Surrogate-model predictions

With surrogate HSE06 hybrid DFT, we obtain for Sc on Si's site next to a vacancy of Si in alpha-quartz SiO2 (P3221) a complex binding energy (energy cost of separating the pair) for (Sc_{Si}–Va_{Si}) (q = -2) formed from Sc_{Si} (q = -1) + Va_{Si} (q = -1) of 2.11 eV.

Calculations on a Hf-for-Zr substitution adjacent to a Cl-for-O substitution (Hf_{Zr}–Cl_{O}) in monoclinic zirconia (P21/c) with ML-HSE06 hybrid DFT yield a complex binding energy (energy cost of separating the pair) for (Cl_{O}–Hf_{Zr}) (q = 0) formed from Cl_{O} (q = 0) + Hf_{Zr} (q = 0) of 0.09 eV.

With ML-HSE06 hybrid DFT, we obtain for As on Ga's site next to interstitial Li in zinc-blende GaAs (F-43m) a complex binding energy (energy cost of separating the pair) for (As_{Ga}–Li_{i}) (q = +3) formed from As_{Ga} (q = +2) + Li_{i} (q = +1) of -0.71 eV.

With ML-predicted HSE06 hybrid DFT, we obtain for P on B's site next to Si on As's site in cubic BAs (F-43m) a complex binding energy (energy cost of separating the pair) for (P_{B}–Si_{As}) (q = 0) formed from P_{B} (q = +1) + Si_{As} (q = -1) of 0.87 eV.

Calculations on an interstitial Na atom adjacent to an interstitial Na atom (Na_{i}–Na_{i}) in wurtzite gallium nitride with surrogate HSE06 hybrid DFT yield a complex binding energy (energy cost of separating the pair) for (Na_{i}–Na_{i}) (q = +2) formed from Na_{i} (q = +1) + Na_{i} (q = +1) of -0.31 eV.

With ML-HSE06 hybrid DFT, we obtain for a Sc-for-In substitution adjacent to a K-for-In substitution (Sc_{In}–K_{In}) in bixbyite indium oxide a complex binding energy (energy cost of separating the pair) for (K_{In}–Sc_{In}) (q = 0) formed from K_{In} (q = 0) + Sc_{In} (q = 0) of 0.45 eV.

Calculations on As on O's site next to P on O's site in cubic Sc2O3 (Ia-3) with ML-HSE06 hybrid DFT yield a complex binding energy (energy cost of separating the pair) for Fermi energy at the conduction band edge of 0.24 eV.

Calculations on a W-for-In substitution adjacent to a Ti-for-Zn substitution (W_{In}–Ti_{Zn}) in IGZO (P2/m) (ordered alloy phase) with surrogate HSE06 hybrid DFT yield a complex binding energy (energy cost of separating the pair) for (Ti_{Zn}–W_{In}) (q = +2) formed from Ti_{Zn} (q = +2) + W_{In} (q = +1) + e⁻ of -0.41 eV.